Estimates from a network trained on simulations for known or invented materials:

Task: estimate the ML-r2SCAN+rVV10 result for amorphous Ni55Si45 oxide (remark: a learned potential made the glass).
Answer: formation energy -2.40 eV/atom

Q: What does ML-r2SCAN+rVV10 give for amorphous Ge40Hf36Si14Zr10 oxide (remark: a learned potential made the glass)?
A: The formation energy is -2.77 eV/atom.

Q: What does ML-r2SCAN+rVV10 give for Si4Se62Sb34 glass (remark: a learned potential made the glass)?
A: The formation energy is -0.18 eV/atom.

Task: estimate the ML-r2SCAN+rVV10 result for 52TiO2-40TeO2-8ZrO2 glass (mol%) (remark: a learned potential made the glass).
Answer: formation energy -2.44 eV/atom

Task: estimate the ML-r2SCAN+rVV10 result for amorphous Co68Hf22P10 oxide (remark: a learned potential made the glass).
Answer: formation energy -2.40 eV/atom

Task: estimate the ML-r2SCAN+rVV10 result for amorphous In39Ti31Al20P10 oxide (remark: a learned potential made the glass).
Answer: formation energy -2.68 eV/atom

Task: estimate the ML-r2SCAN+rVV10 result for amorphous Zn74Se22In4 oxide (remark: a learned potential made the glass).
Answer: formation energy -1.55 eV/atom

Q: What does ML-r2SCAN+rVV10 give for amorphous Ta59La33Hf8 oxide (remark: a learned potential made the glass)?
A: The formation energy is -3.36 eV/atom.

Task: estimate the ML-r2SCAN+rVV10 result for 80.2ZrO2-16.2Al2O3-3.6Ta2O5 glass (mol%) (remark: a learned potential made the glass).
Answer: formation energy -3.52 eV/atom

Task: estimate the ML-r2SCAN+rVV10 result for 71HfO2-21.9La2O3-7.1Y2O3 glass (mol%) (remark: a learned potential made the glass).
Answer: formation energy -3.77 eV/atom

Task: estimate the ML-DFT-r2SCAN result for glassy W65Ni35 (remark: a learned potential made the glass).
Answer: formation energy 0.28 eV/atom

Q: What does ML-r2SCAN+rVV10 give for 38B2O3-36Bi2O3-26Ta2O5 glass (mol%) (remark: a learned potential made the glass)?
A: The formation energy is -2.28 eV/atom.

Q: What does ML-r2SCAN+rVV10 give for 78SiO2-14Al2O3-7.9P2O5 glass (mol%) (remark: a learned potential made the glass)?
A: The formation energy is -2.91 eV/atom.

Task: estimate the ML-r2SCAN+rVV10 result for Al0.55B0.45O0.358N0.761 glass (remark: a learned potential made the glass).
Answer: formation energy -1.69 eV/atom

Q: What does ML-DFT-r2SCAN give for glassy Ni71Si29 (remark: a learned potential made the glass)?
A: The formation energy is -0.37 eV/atom.

Task: estimate the ML-r2SCAN+rVV10 result for 52.5Ta2O5-14.2Sc2O3-16.7SiO2-16.7HfO2 glass (mol%) (remark: a learned potential made the glass).
Answer: formation energy -3.20 eV/atom

Task: estimate the ML-r2SCAN+rVV10 result for Si0.56Ba0.44O0.624N0.624 glass (remark: a learned potential made the glass).
Answer: formation energy -2.15 eV/atom

Q: What does ML-DFT-r2SCAN give for W57Zr23N20 glass (remark: a learned potential made the glass)?
A: The formation energy is -0.16 eV/atom.

Q: What does ML-r2SCAN+rVV10 give for 31.7Al2O3-62.1SiO2-6.2B2O3 glass (mol%) (remark: a learned potential made the glass)?
A: The formation energy is -3.00 eV/atom.

Task: estimate the ML-r2SCAN+rVV10 result for Ge68Al9Se23 glass (remark: a learned potential made the glass).
Answer: formation energy -0.07 eV/atom

Q: What does ML-DFT-r2SCAN give for glassy Fe48Pd24W22Ca6 (remark: a learned potential made the glass)?
A: The formation energy is 0.23 eV/atom.

Task: estimate the ML-r2SCAN+rVV10 result for Co51B31Zn8N10 glass (2.921 g/cc) (remark: a learned potential made the glass).
Answer: formation energy 0.20 eV/atom

Q: What does ML-r2SCAN+rVV10 give for 53TiO2-47TeO2 glass (mol%) (remark: a learned potential made the glass)?
A: The formation energy is -2.25 eV/atom.

Q: What does ML-r2SCAN+rVV10 give for 47HfO2-30SiO2-23SnO2 glass (mol%) (remark: a learned potential made the glass)?
A: The formation energy is -2.98 eV/atom.

Task: estimate the ML-r2SCAN+rVV10 result for 55.6SiO2-26.7TiO2-7La2O3-10.7ZrO2 glass (mol%) (remark: a learned potential made the glass).
Answer: formation energy -3.22 eV/atom

Task: estimate the ML-r2SCAN+rVV10 result for C67B33 glass (2.722 g/cc) (remark: a learned potential made the glass).
Answer: formation energy 0.49 eV/atom

Q: What does ML-r2SCAN+rVV10 give for Si5B4C91 glass (3.424 g/cc) (remark: a learned potential made the glass)?
A: The formation energy is 0.57 eV/atom.

Task: estimate the ML-r2SCAN+rVV10 result for ZrO1.556N0.296 glass (remark: a learned potential made the glass).
Answer: formation energy -3.31 eV/atom

Task: estimate the ML-r2SCAN+rVV10 result for amorphous Bi8S53Te39 (remark: a learned potential made the glass).
Answer: formation energy 0.09 eV/atom

Q: What does ML-r2SCAN+rVV10 give for As22Ge31Sb15Bi32 glass (remark: a learned potential made the glass)?
A: The formation energy is 0.10 eV/atom.

Task: estimate the ML-r2SCAN+rVV10 result for amorphous Ta32Al29Si28Li11 oxide (remark: a learned potential made the glass).
Answer: formation energy -3.00 eV/atom

Task: estimate the ML-r2SCAN+rVV10 result for amorphous Si52Te48 oxide (remark: a learned potential made the glass).
Answer: formation energy -2.04 eV/atom